ScMg2TaAg2Au2 [P-4m2] by ML-r2SCAN => interband ε_2 at 5 eV 7.33
YSc7Mg5 [Imm2] by ML-r2SCAN => interband ε_2 at 5 eV 5.08
SrCaSi3 [Cmcm] by ML-r2SCAN => interband ε_2 at 5 eV 7.31
DyTi6Si6 [P6/mmm] by ML-r2SCAN => interband ε_2 at 5 eV 12.5